Estimated by a model fitted to DFT

compound	system	functional	remark	location of ε(+1/-1) above the valence band edge [eV]
rock-salt MgO	complex of gallium replacing a magnesium atom and a beryllium atom at an interstitial site	surrogate HSE06	shallow levels aren't counted	6.01